Machine-learning estimates for known or invented materials (not simulated directly).

According to ML-r2SCAN+rVV10, the (010) surface of La5IrPd2 (Pbam) has a specific surface energy of 0.93 J m-2.
According to ML-DFT (r2SCAN), CPtTi<sub>3</sub>(131) (C2/m, monoclinic) has a specific surface energy of 2.14 J m-2.
At the ML-r2SCAN+U level, the (211) surface of Fe2MoO6 (P42/mnm) shows a specific surface energy of 0.82 J m-2.
At the ML-DFT (r2SCAN) level, Ir<sub>6</sub>Zn<sub>5</sub>(011) (Immm, orthorhombic) shows a specific surface energy of 1.90 J m-2.